Values estimated by a neural network for materials that may not exist

## YbPt2Si2 [I4/mmm, No. 139]
ML-r²SCAN results
predicted band gap: 0.0 eV